## Cl4HgLi2 in Imma, no. 74
ML-r2SCAN+rVV10 results
effective mass of electrons: 0.58 m_e

## Ra2AsCl in R-3m
ML-r2SCAN+rVV10 results
effective mass of electrons: 0.43 m_e

## BBa2Br5GaH5 in Pmn21, no. 31
ML-DFT (r2SCAN) results
effective mass of electrons: 0.79 m_e

## C22H16N2O12 in P-1
ML-r2SCAN+rVV10 results
effective mass of electrons: 6.4 m_e

## Cs2Na2Se4Sn in C2/m, no. 12
ML-r2SCAN+rVV10 results
effective mass of electrons: 0.44 m_e

## LiSH·H2O in C2/m
ML-r2SCAN+rVV10 results
effective mass of electrons: 0.53 m_e

## F4MoO2Tl2 in Ama2, no. 40
ML-DFT (r2SCAN) results
effective mass of electrons: 5.8 m_e

## HfO18Pd4Sn4 in C2/c, no. 15
ML-DFT (r2SCAN) results
effective mass of electrons: 1.34 m_e

## F6Rb3Te in C2/m, no. 12
ML-r2SCAN+U results
effective mass of electrons: 5.1 m_e

## Cu2Gd3O8Yb in P4mm, no. 99
ML-DFT (r2SCAN) results
effective mass of electrons: 1.69 m_e

## Sr2Te3Zn in I4/mmm, no. 139
ML-r2SCAN+rVV10 results
effective mass of electrons: 0.29 m_e

## AsBiSb2Te6 in P21/c, no. 14
ML-r2SCAN+rVV10 results
effective mass of electrons: 0.212 m_e

## F8La2Sn in C2/m, no. 12
ML-DFT (r2SCAN) results
effective mass of electrons: 3.2 m_e

## Cl8Li2PbTc in P-1, no. 2
ML-r2SCAN+rVV10 results
effective mass of electrons: 11.2 m_e

## SrCaGe2N4 in I-4
ML-DFT (r2SCAN) results
effective mass of electrons: 0.31 m_e

## AuGaSeTe in I212121, no. 24
ML-r2SCAN+rVV10 results
effective mass of electrons: 0.237 m_e

## C14H18Br12O8Cu in P-1, no. 2
ML-r2SCAN+rVV10 results
effective mass of electrons: 21.3 m_e

## BH8N in Pma2, no. 28
ML-r2SCAN+rVV10 results
effective mass of electrons: 0.82 m_e

## Eu2O2(GeO3) in Cmcm
ML-DFT (r2SCAN) results
effective mass of electrons: 15.4 m_e

## Rb3SiTe3 in C2/m, no. 12
ML-r2SCAN+rVV10 results
effective mass of electrons: 0.58 m_e

## ClO8PPr4 in P42/m, no. 84
ML-DFT (r2SCAN) results
effective mass of electrons: 1.01 m_e

## orthorhombic GdO3Sc
ML-DFT (r2SCAN) results
effective mass of electrons: 6.1 m_e

## C13H8Br3NO in P-1, no. 2
ML-r2SCAN+rVV10 results
effective mass of electrons: 5.7 m_e

## H4C6BrNCl4 in P1, no. 1
ML-r2SCAN+rVV10 results
effective mass of electrons: 3.7 m_e

## BiNaRbTl in R3m, no. 160
ML-r2SCAN+rVV10 results
effective mass of electrons: 0.29 m_e

## RbSmSiHg2S6 in P21/c
ML-r2SCAN+rVV10 results
effective mass of electrons: 0.48 m_e

## strontium nitride bromide in R-3m, no. 166
ML-r2SCAN+rVV10 results
effective mass of electrons: 0.50 m_e

## C8H3BrO4Zn in P21/c, no. 14
ML-r2SCAN+rVV10 results
effective mass of electrons: 6.7 m_e

## Bi2O5Se in P1, no. 1
ML-DFT (r2SCAN) results
effective mass of electrons: 0.88 m_e

## Br4Cs2F2Zr in C2/m, no. 12
ML-r2SCAN+rVV10 results
effective mass of electrons: 2.9 m_e

## La2Se5U in Pnma, no. 62
ML-DFT (r2SCAN) results
effective mass of electrons: 1.62 m_e

## CdC2O4·3H2O in P-1
ML-r2SCAN+rVV10 results
effective mass of electrons: 8.7 m_e